Predictions of a model fitted to DFT for possibly hypothetical materials:

When amorphous (ZnO)0.53(In2O3)0.105(HfO2)0.199(SiO2)0.166 is calculated with ML-r2SCAN+rVV10 (remark: a learned potential made the glass), the formation energy is -2.33 eV/atom.
We ran ML-r2SCAN+rVV10 on amorphous Al73Si21La6 oxide (remark: a learned potential made the glass) and found that its formation energy is -3.20 eV/atom.
When amorphous Ge22Sb47Te26Se5 (at.%) is calculated with ML-r2SCAN+rVV10 (remark: a learned potential made the glass), the formation energy is 0.08 eV/atom.
When amorphous Si0.79Ca0.21O0.297N0.995 is calculated with ML-r2SCAN+rVV10 (remark: a learned potential made the glass), the formation energy is -1.60 eV/atom.
When amorphous (SrO)0.571(B2O3)0.264(La2O3)0.164 is calculated with ML-r2SCAN+rVV10 (remark: a learned potential made the glass), the formation energy is -3.19 eV/atom.
When SiO2-TiO2-HfO2 glass (molar ratio 57:28:15) is calculated with ML-r2SCAN+rVV10 (remark: a learned potential made the glass), the formation energy is -3.15 eV/atom.
When amorphous In72Sn16Zr12 oxide is calculated with ML-r2SCAN+rVV10 (remark: a learned potential made the glass), the formation energy is -2.02 eV/atom.
We ran ML-r2SCAN meta-GGA on amorphous Fe75Al5B20 (at.%) (remark: a learned potential made the glass) and found that its formation energy is 0.00 eV/atom.
When amorphous La38Sn13Te31Se18 (at.%) is calculated with ML-r2SCAN+rVV10 (remark: a learned potential made the glass), the formation energy is -1.33 eV/atom.
We ran ML-r2SCAN meta-GGA on amorphous Fe36Ni18P39B7 (remark: a learned potential made the glass) and found that its formation energy is -0.16 eV/atom.
We ran ML-r2SCAN+rVV10 on amorphous Ge53In12Se35 (remark: a learned potential made the glass) and found that its formation energy is -0.11 eV/atom.
When amorphous (HfO2)0.556(La2O3)0.179(Y2O3)0.146(SiO2)0.119 is calculated with ML-r2SCAN+rVV10 (remark: a learned potential made the glass), the formation energy is -3.73 eV/atom.
When amorphous Cu50Ti12N38 (at.%) is calculated with ML-r2SCAN meta-GGA (remark: a learned potential made the glass), the formation energy is -0.03 eV/atom.
When amorphous Ga24Sn6Se70 (at.%) is calculated with ML-r2SCAN+rVV10 (remark: a learned potential made the glass), the formation energy is -0.38 eV/atom.
We ran ML-r2SCAN+rVV10 on amorphous Mg23Sb31Te46 (at.%) (remark: a learned potential made the glass) and found that its formation energy is -0.34 eV/atom.
When amorphous (K2O)0.64(Ga2O3)0.162(SiO2)0.198 is calculated with ML-r2SCAN+rVV10 (remark: a learned potential made the glass), the formation energy is -2.15 eV/atom.